Estimates for ideal, clean interfaces

surrogate r2SCAN+rVV10 predicts that hexagonal Re (10-10) with an orthorhombic PtSi (101) overlayer has an ideal work of separation (W_sep) of 3.76 J m-2.

surrogate r2SCAN+rVV10 gives half-Heusler YPtSb (110) with a cubic Ag2O (110) overlayer an ideal work of separation (W_sep) of 2.46 J m-2.

surrogate r2SCAN+rVV10 predicts that rock-salt KF (100) with a tetragonal ZrO2 (100) overlayer has an ideal work of separation (W_sep) of 0.72 J m-2.

surrogate r2SCAN+rVV10 gives Al3Sc (111)/orthorhombic perovskite-structured SrHfO3 (001) (remark: this method failed a lab check: a work of adhesion's change between two substrates) a separation work of 1.3 J m-2.

surrogate r2SCAN+rVV10 gives bcc W (110) with a monoclinic Sr2Ru3O10 (100) overlayer an ideal work of separation (W_sep) of 3.23 J m-2.

surrogate r2SCAN+rVV10 predicts that rhombohedral RbNdO2 (10-14) with an orthorhombic Sr2Nb2O7 (010) overlayer has an ideal work of separation (W_sep) of 1 J m-2.

surrogate r2SCAN+rVV10 gives cubic BP (111)B with an orthorhombic TiSi (001) overlayer (remark: this method failed a lab check: work of separation) an ideal work of separation (W_sep) of 2.2 J m-2.

surrogate r2SCAN+rVV10 predicts that tetragonal ZnSnAs2 (100) with a cubic RbI (100) overlayer has an ideal work of separation (W_sep) of 0.18 J m-2.

surrogate r2SCAN+rVV10 gives Pmmn TaNi3(010) on P-4m2 CdZnTe2(112) [zincblende (110)] (remark: this method failed a lab check: work of separation) an ideal work of separation (W_sep) of 2.3 J m-2.

surrogate r2SCAN+rVV10 gives L21 Co2FeAl (110) with an orthorhombic YGe (010) overlayer an ideal work of separation (W_sep) of 2.92 J m-2.

surrogate r2SCAN+rVV10 gives CuPd (110)/TaN (11−20) (ε-TaN type) (remark: this method has passed no lab check, and failed one on pairs that react) a separation work of 2.2 J m-2.

surrogate r2SCAN+rVV10 gives Pnnm Ti2Se(100) on Fm-3m DyH2(110) an ideal work of separation (W_sep) of 1.76 J m-2.

surrogate r2SCAN+rVV10 predicts that L10 NbIr (110) with a L12 NbIr3 (110) overlayer has an ideal work of separation (W_sep) of 5.85 J m-2.

surrogate r2SCAN+rVV10 predicts that tetragonal Zr3GeO8 (001) with a rhombohedral Bi4Se3 (0001) overlayer (remark: this method failed a lab check: work of separation) has an ideal work of separation (W_sep) of 0.39 J m-2.

surrogate r2SCAN+rVV10 gives fluorite-type NiSi2 (110) with an orthorhombic Y3Ge5 (010) overlayer an ideal work of separation (W_sep) of 1.68 J m-2.

surrogate r2SCAN+rVV10 gives hexagonal Cd (0001) with a cubic MgAu (111) overlayer an ideal work of separation (W_sep) of 1.49 J m-2.